Surrogate-model predictions for real and hypothetical materials (not simulated directly)

formula	space group	case	method	remark	result
PtCu2K2S4	C2/m, no. 12	-	ML-HSE	-	predicted band gap 0.49 eV
VGaCaS6	I-4m2, no. 119	-	ML-r²SCAN	-	mean electron effective mass 2.9 m_e
YSrBO4	P21/m, no. 11	-	ML-r²SCAN	-	bulk modulus 122 GPa
amorphous Si63Ta20Co17 oxide	-	-	ML-r²SCAN+rVV10	a learned potential made the glass	formation energy -2.85 eV/atom
AlP0.75As0.25–GaP0.6875As0.3125 heterointerface, strained to GaAs (001)	-	-	ML-HSE06+SOC	this method failed a lab check	hole barrier from the first layer into the second -0.63 eV
tribasic sodium phosphate	R3c, no. 161	-	ML-HSE	-	predicted band gap 5.93 eV
MgAl2N2	R-3m	at 300 K	ML-r²SCAN	-	isotopically pure lattice thermal conductivity 43 W/(m K)
Ga21Rh4	Cmce, no. 64	-	ML-r²SCAN	-	plasma frequency 3.00 eV
VAgO4	C2/m, no. 12	-	ML-HSE	-	predicted band gap 1.68 eV
InLaS2	R-3m, no. 166	(0001)-oriented surface	ML-r²SCAN	-	ionization energy 5.02 eV
CdB2O3F2	P31m, no. 157	T/K = 300	ML-r²SCAN	-	isotopically pure lattice thermal conductivity 7.0 W/(m K)
a-Pb19Sb14Se48Te19	-	-	ML-r²SCAN+rVV10	a learned potential made the glass	density 5.95 g/cm³
a-Ge28Se64Te8	-	-	ML-r²SCAN+rVV10	a learned potential made the glass	Young's modulus 14.4 GPa
SnS	Pnma	interstitial H	an ML model of the study of a defect (r²SCAN+rVV10, against HSE06's band edges)	further charges may be stable	defect's formation energy in mid-gap, under the growth that favours it 1.50 eV
C3H6BrLiN2	P21/c, no. 14	-	ML-DD-RSH-CAM with spin-orbit coupling	-	predicted band gap 8.05 eV
Nb3CN4	P42/n, no. 86	(310)-oriented surface	ML-r²SCAN+rVV10	-	surface energy 1.08 J/m2
BaPr2Se3	P-3m1	-	ML-r²SCAN+rVV10	4f levels left out	predicted band gap 0.00 eV
Sr3Al3Ge2TaO14	P321, no. 150	-	ML-DD-r²SCANH with spin-orbit coupling	-	predicted band gap 7.57 eV
amorphous Hf62Co25Mo13 alloy	-	-	ML-r²SCAN	a learned potential made the glass	density 12.95 g/cm³
a-Sb11Ge6Se61Te22	-	-	ML-r²SCAN with HSE06's shift	a learned potential made the glass; this method failed a lab check	predicted Tauc gap 1.02 eV
a-Si0.97Al0.03O0.891N0.729	-	-	ML-r²SCAN+rVV10	a learned potential made the glass	formation energy -2.00 eV/atom
PdYF4·H2O	Pnma, no. 62	-	ML-r²SCAN+U and HSE06	-	electronic permittivity 2.95
NiTm2BaO5	Immm, no. 71	-	ML-r²SCAN+U	-	bulk modulus 154 GPa
a-Sc94O6 (mass density 2.450 g cm⁻³)	-	-	ML-r²SCAN+rVV10	a learned potential made the glass	Young's modulus 68 GPa